Machine-learning estimates, not calculations

DyH2(111) on ScPd3(111)
functional: ML-estimated r2SCAN+rVV10
W_sep: 2.4 J/m²

Ag(100) on NdOCl(001)
functional: ML-estimated r2SCAN+rVV10
remark: this method failed a lab check: work of separation
W_sep: 0.4 J/m²